Pt2CuAu(10-17) in R-3m by ML-r²SCAN+rVV10 => work function 5.4 eV
Ni3Pd4Cu(10-17) in R-3m by ML-r²SCAN => work function 4.7 eV
ZrIn8Hg7Pt6 in P42/mmc, (001) surface by ML-r²SCAN => work function 4.3 eV
Ti3MoRh2(0001) in P-3m1 by ML-r²SCAN => work function 3.7 eV
LaInBiSi(010) in P2_1/m by ML-r²SCAN+rVV10 => work function 3.9 eV
Ge2Ni2Pd(001) in I4/mmm by ML-r²SCAN => work function 4.6 eV
Ti2TlC MAX phase(0001) by ML-r²SCAN => work function 4.5 eV
GdV21Si7Hg5(100) in I4_1md by ML-PBEsol => work function 4.0 eV
Nb3Hf(110) in P4_2/n by ML-r²SCAN+rVV10 => work function 3.8 eV
Sr2Zn2GaSi in Fmmm, (011) surface by ML-r²SCAN+rVV10 => work function 2.9 eV
LiBa2Pd(11-20) in R3m by ML-r²SCAN+rVV10 => work function 2.4 eV
Ta3NiB5(10-10) in P-62m by ML-PBEsol => work function 4.5 eV
Au8Al2Bi(51-1) in C2/m by ML-r²SCAN => work function 4.7 eV
Pd8Au2As(111) in P4/mmm by ML-r²SCAN => work function 5.0 eV
Co2Sc3B2N3(001) in I4/mmm by ML-r²SCAN => work function 2.5 eV
NbO2 in P42/mnm, (100) surface by ML-r²SCAN => work function 4.8 eV
ZrAuAs in P-1, (011) surface by ML-r²SCAN => work function 4.5 eV
AgCu3 in R-3m, (10-11) surface by ML-r²SCAN+rVV10 => work function 4.5 eV
CaPtAs(0001) in P-6m2 by ML-r²SCAN => work function 1.8 eV
CaPtBi2 in Cmcm, (100) surface by ML-r²SCAN => work function 3.9 eV
Ir2FeSn(0001) in P6_3/mmc by ML-r²SCAN => work function 4.6 eV
Au2C(103) in I4/mcm by ML-r²SCAN => work function 5.2 eV
CaCo2Be3 in Cmcm, (001) surface by ML-r²SCAN => work function 3.4 eV
Si4C3 in R-3m, (10-14) surface by ML-r²SCAN => work function 4.6 eV